Estimates for ideal, clean interfaces

compound	method	remark	result
I4/mcm Co2B(101) on P-3m1 TiTe2(0001)	surrogate r2SCAN+rVV10	-	work of separation per unit area 1.43 J m⁻²
Cu$_3$Au (111) grown on Nb$_3$B$_2$ (111)	surrogate r2SCAN+rVV10	-	work of separation per unit area 3.76 J m⁻²
I-42d AgGaS2(103) on Ibam SiSe2(100)	surrogate r2SCAN+rVV10	-	work of separation per unit area 0.24 J m⁻²
TiIr$_3$ (110) grown on tetragonal BaTiO$_3$ (100)	surrogate r2SCAN+rVV10	this method failed a lab check: work of separation	work of separation per unit area 2.25 J m⁻²
CaGeN$_2$ (110) grown on KAgO (110)	surrogate r2SCAN+rVV10	-	work of separation per unit area 0.71 J m⁻²
Im-3m Mo(110) on P-62m Pd2Ge(11-21)	surrogate r2SCAN+rVV10	-	work of separation per unit area 3.73 J m⁻²
ZrSiSe (001) grown on Co$_2$FeAl (100)	surrogate r2SCAN+rVV10	-	work of separation per unit area 1.79 J m⁻²
tetragonal HfO$_2$ (101) grown on BaNiF$_6$ (11$\bar{2}$0)	surrogate r2SCAN+rVV10	-	work of separation per unit area 0.74 J m⁻²
Nb (100) grown on Co$_2$MnGe (100)	surrogate r2SCAN+rVV10	-	work of separation per unit area 4.78 J m⁻²
Ti (0001) grown on TlF$_3$ (101)	surrogate r2SCAN+rVV10	this method failed a lab check: work of separation	work of separation per unit area 9.54 J m⁻²
cubic ZnS (110) grown on Rb$_2$S (110)	surrogate r2SCAN+rVV10	-	work of separation per unit area 0.73 J m⁻²
Ag (001) deposited on ZrC (110)	surrogate r2SCAN+rVV10	this method has passed no lab check, and failed one on pairs that react	interface separation energy 2.26 J m⁻²